NiSi₂(111)–WSi₂N₄ monolayer interface by ML-r2SCAN+rVV10 -> unrelaxed work of separation 0.32 J/m²